Crystal, Symmetry, Theory, Long-wavelength index of refraction
Li2NaRb2KAs2, R-3, ML-r2SCAN+rVV10 shifted to the HSE06 gap, 2.49
Fe4Si3Ag8GeS16, Pc, ML-r2SCAN shifted to the HSE06 gap, 2.54
VBr3, R-3, ML-r2SCAN+rVV10 shifted to the HSE06 gap, 2.15
SnK4F3, I-43m, ML-r2SCAN shifted to the HSE06 gap, 1.82